ML-DD-RSH-CAM predicts that Li_Ca in Ca6Se5S (#173) (remark: further charges may be stable) has a (0/-) defect level above the top of the valence band of 0.48 eV.
ML-r²SCAN with HSE06 band edges gives Li_Ca in Ca3WO6 (#148) (remark: further charges may be stable) a (0/-) defect level above the top of the valence band of 1.45 eV.
ML-r²SCAN with HSE06 band edges gives Cl on O's site in MgO2 (Pa-3) (remark: further charges may be stable) a (0/-) defect level above the top of the valence band of 3.26 eV.
ML-DD-RSH-CAM predicts that Cd_Te in Zn3CdTe4 (#215) (remark: further charges may be stable) has a (0/-) defect level above the top of the valence band of 1.91 eV.
ML-r²SCAN with HSE06 band edges predicts that N_O in AuGaSiO5 (#14) (remark: further charges may be stable) has a (0/-) defect level above the top of the valence band of 2.51 eV.
ML-r²SCAN with HSE06 band edges predicts that V_Al in SrAl4O7 (#15) (remark: further charges may be stable) has a (0/-) defect level above the top of the valence band of 1.44 eV.
ML-r²SCAN with HSE06 band edges gives Na_Ca in Ca3Al2Ge3O12 (#230) (remark: further charges may be stable) a (0/-) defect level above the top of the valence band of 1.56 eV.
ML-HSE gives Ta on S's site in Tl6MnTaS8 (Cmmm) (remark: further charges may be stable) a (0/-) defect level above the top of the valence band of 0.77 eV.
ML-r²SCAN+rVV10 with HSE06 band edges predicts that Cl on O's site in Gd2VO2Se2 (R-3m) (remark: further charges may be stable) has a (0/-) defect level above the top of the valence band of 2.35 eV.
ML-r²SCAN with HSE06 band edges predicts that Ni_Ge in Ge2(CN2)N2 (#41) (remark: further charges may be stable) has a (0/-) defect level above the top of the valence band of 1.47 eV.
ML-DD-RSH-CAM gives Al_Ti in Ti3O3N2 (#63) (remark: further charges may be stable) a (0/-) defect level above the top of the valence band of 0.59 eV.
ML-HSE gives Te_Sb in SbPO4 (#11) (remark: further charges may be stable) a (0/-) defect level above the top of the valence band of 3.35 eV.
ML-PBE0 predicts that Be_B in BN (#194) (remark: further charges may be stable) has a (0/-) defect level above the top of the valence band of 1.19 eV.
ML-HSE gives F_S in GaS (#194) (remark: further charges may be stable) a (0/-) defect level above the top of the valence band of 1.40 eV.
ML-r²SCAN with HSE06 band edges predicts that C_P in MgCuP (#62) (remark: further charges may be stable) has a (0/-) defect level above the top of the valence band of 0.00 eV.
ML-r²SCAN with HSE06 band edges gives Ge_Sb in InSbO4 (#15) (remark: further charges may be stable) a (0/-) defect level above the top of the valence band of 1.33 eV.